At the ML-r²SCAN+rVV10 level, amorphous Ge$_7$Si$_{13}$Se$_{73}$S$_7$ (at.%) (remark: a learned potential made the glass) shows a formation energy of -0.18 eV/atom.
At the ML-r²SCAN+rVV10 with HSE06 band edges level, Co (0001) bonded to In$_2$O$_3$ (0001) (corundum type) shows an electron barrier of -0.25 eV.
According to ML-r2SCAN, Ca$_7$Ni$_3$ [#186] has a bulk modulus of 28.2 GPa.
According to an ML model of a learned potential, amorphous Ge$_{21}$As$_3$Te$_{50}$S$_{26}$ (at.%) has a density of 4.51 g/cm³.
According to ML-DD-RSH-CAM, La on Sr's site in Sr2MgAs2 [Cmc21] (remark: further charges may be stable) has a transition level above valence band (+1/0) of 2.01 eV.
At the ML-r2SCAN level, CoNi$_7$B$_8$ [#35] shows a mean linear thermal expansion at 300 K of 8.6 ppm/K.
According to ML-r2SCAN, Pt$_3$CuAs$_8$ [#148] has a plasma frequency of 2.94 eV.
According to ML-r2SCAN, Sc$_5$Co$_6$PdRh$_4$ [#131] has a shear modulus of 57 GPa.
According to ML-r2SCAN, Zr4Cr4Si7 [I4/mmm] has a shear modulus of 108 GPa.
According to ML-r²SCAN+rVV10, Sb$_3$TeS$_6$ [#11] has a shear modulus of 12.3 GPa.
According to ML-r²SCAN+rVV10 with HSE06 band edges, Pt$_3$Sn (111) bonded to scheelite-type SrMoO$_4$ (112) has an electron barrier of 1.58 eV.
According to ML-HSE06, C7H7NO2 [P21] has an estimated band gap of 4.18 eV.
According to an ML model of the study of adsorption in HSE06 (starting from r²SCAN's structures), a (001)-oriented K$_2$BaFe$_6$O$_{11}$ surface [#100] has an adsorption energy of H2O by HSE06 of -0.91 eV.
At the ML-r2SCAN level, Mg$_2$LiPt [#139] shows an estimated band gap of 0.00 eV.
At the ML-r²SCAN+rVV10 with HSE06 band edges level, the Bi$_2$Se$_3$ monolayer/As (0001) interface (remark: this method failed a lab check) shows an electron barrier of -0.67 eV.
At the ML-r2SCAN level, SrAuSeF [Cmme] shows a hole mass of 0.47 m_e.